Crystal & Symmetry & Theory & Isochoric specific heat at 298 K [J/(g K)] \\
\hline
CuMgNbO$_4$ & Imma & ML-r2SCAN & 0.56 \\